ordered Zr0.5Hf0.5O2 (No. 13)
functional: ML-r2SCAN
remark: without LO-TO splitting
top zone-centre optical mode: 762 cm^-1

Hf12BSe4N (No. 71)
functional: ML-r2SCAN
remark: without LO-TO splitting
top zone-centre optical mode: 526 cm^-1

Ba2RaHf3N6 (No. 129)
functional: ML-r2SCAN
remark: without LO-TO splitting
top zone-centre optical mode: 759 cm^-1

LaInO3 (No. 62)
functional: ML-r2SCAN
remark: without LO-TO splitting
top zone-centre optical mode: 624 cm^-1